Estimates, from a fitted model

Table. ML-estimated static dielectric constant.
Nd<sub>4</sub>Mg<sub>2</sub>Ir<sub>2</sub>CO<sub>13</sub>: 14.0
NdSClO<sub>3</sub>: 9.5
Y<sub>0.05</sub>Ga<sub>1.95</sub>O<sub>3</sub>: 12.2
Ba<sub>0.15</sub>Ca<sub>0.85</sub>MnO<sub>3</sub>: 36.6
Ba6PbO8: 19.0
Ca4YBi3O10: 20.9
EuIr<sub>2</sub>Se<sub>5</sub>: 16.1
Li<sub>2</sub>C<sub>2</sub>O<sub>5</sub> (#37): 5.3
YbTiPO<sub>6</sub>: 16.2
NdMgTl<sub>5</sub>O<sub>10</sub>: 18.3
CuAg<sub>2</sub>O<sub>2</sub>: 10.5
CaGe2(BO4)2: 8.0
GdFe<sub>2</sub>O<sub>4</sub>: 21.0
ScAlAg<sub>2</sub>O<sub>4</sub>: 11.2
Ba3Nb2FeO9: 38.5
As<sub>0.65</sub>S<sub>0.35</sub> (#227): 13.2